Approximate values: calculated results with some random noise added.

The approximate HSE06 result for the charge-state transition level (+2/0) under the CBM of substitutional Mg on the Hf site neighboring substitutional La on the Hf site (MgHf–LaHf) in monoclinic HfO2 (P21/c) (remark: the host may rearrange around La_Hf–Mg_Hf(+2); the host may rearrange around La_Hf–Mg_Hf(0)) is 5.52 eV.
Checked the approximate r²SCAN relative energy E_rel at the indium site in the 4th atomic plane of In0.5Ga0.5As (main interface site as reference) for Mn in place of Al, Ga or In at the interface of In0.5Al0.5As on In0.5Ga0.5As(001) (1.44×10¹⁴ per cm²) and got 0.12 eV.
The approximate r²SCAN+rVV10 with HSE06 band edges functional places the electron barrier from ZrS3 into In2Se3-tet for 1L-In2Se3-tet/1L-ZrS3 at 0.88 eV.
The approximate HSE06 prediction for the E_bind (neutral pair from neutral constituents, positive means attraction) of a N vacancy neighboring substitutional In on the Ga site (VN–InGa) in GaN is about 1.06 eV.
Note that the approximate r²SCAN ΔE_m for 3D migration for Zr interstitial migration in O3Sc2 (Ia-3, bixbyite, charge state +4) is 3.04 eV.
If you need the vacancy formation energy E_f for vacancy-assisted diffusion of substitutional Ti on Ir sites in Ir, approximate r²SCAN gives about 1.30 eV.
Q: What is the approximate r²SCAN E(d = 4.33 Å) − E(nearest pair) for q = +1 (lowest found) for substitutional La on the Al site neighboring substitutional Cl on the O site (LaAl–ClO) in alpha-Al2O3 (R-3c)? A: 0.78 eV.
What does approximate r²SCAN give for the E_bind ((Cu_Ga-Sn_Ga)^{0} formed from Cu_Ga^{-1} + Sn_Ga^{+1}, positive means attraction) of Cu on Ga's site next to Sn on Ga's site in zinc-blende GaAs (F-43m)? 0.60 eV.
Approximate HSE06 charge-state transition level (+2/+1) under the CBM for substitutional N on the O site neighboring substitutional Cl on the O site (NO–ClO) in corundum (Al2O3): 6.7 eV.
At the approximate HSE06 level, the charge-state transition level (0/-1) under the CBM for B on Ge's site in α-quartz GeO2 (P3121) is 3.47 eV.
As for an interfacial Te_Ge or Te_Si defect in the Si0.5Ge0.5/Si(111) heterostructure (0.65 x 10^14 cm^-2) (remark: the alloy is an ordered stand-in), the segregation energy E_seg from the Si0.5Ge0.5 interior with approximate r²SCAN comes out at about -0.1 eV.
Property: ΔE_m for 3D migration; system: vacancy-assisted diffusion of substitutional Cl on O sites in GeO2 (P42/mnm, rutile, charge state +3) (remark: The guest and the vacancy have formal charges of one sign, so they may repel, and be kept together only by the definition); approximate HSE06 value: about 1.66 eV.
The approximate r²SCAN number for the grain boundary segregation free energy of Sr in Ir at 750 K is about -2.4 eV.
The predicted metastable charge-state transition level (+1/0) referenced to the VBM for a Cd vacancy neighboring substitutional I on the Te site (VCd–ITe) in CdTe, using approximate HSE06, is 0.4 eV.
The entry for substitutional S on the O site neighboring substitutional Fe on the Ga site (SO–FeGa) in β-Ga2O3 (C2/m) records the approximate r²SCAN E_bind ((Fe_Ga-S_O)^{+2} formed from Fe_Ga^{0} + S_O^{+2}, positive means attraction) as 0.00 eV.
Checked the approximate PBE0 charge-state transition level (0/-2) referenced to the VBM for O on N's site next to interstitial H in β-Si3N4 (P63/m) (remark: the host may rearrange around O_N–H_i(0)) and got 5.7 eV.
The partitioning energy (bulk Si0.75Ge0.25 minus bulk Si) obtained with approximate HSE06 for an interfacial Sb_Ge or Sb_Si defect in the Si0.75Ge0.25/Si(001) heterostructure (1.69 x 10^14 cm^-2) (remark: the alloy is an ordered stand-in) is -0.1 eV.
